## Rb₅Hf₂F₁₃ (rubidium hafnium fluoride) in C2/m, No. 12
ML-hybrid DFT (HSE06) results
predicted E_gap: 8.54 eV

## Cs₂PtH₆ (cesium platinum hydride) in Fm-3m, No. 225
ML-hybrid DFT (HSE06) results
predicted E_gap: 5.02 eV

## RuOF₂ in Cmmm, No. 65
ML-hybrid DFT (HSE06) results
predicted E_gap: 1.76 eV

## BaSr₂CaSb₂O in I4mm, No. 107
ML-hybrid DFT (HSE06) results
predicted E_gap: 1.23 eV

## Cs₃Mg₂O₉ (cesium magnesium oxide) in R-3c, No. 167
ML-hybrid DFT (HSE06) results
predicted E_gap: 0.19 eV

## LiMg₇V₁₅SbO₃₂ in Cm, No. 8
ML-hybrid DFT (HSE06) results
predicted E_gap: 1.76 eV

## Cs2Pa2PuSe6 in C2/m
ML-hybrid DFT (HSE06) results
predicted E_gap: 0.12 eV

## ZnBeS2 in Pmc21
ML-HSEsol results
predicted E_gap: 4.23 eV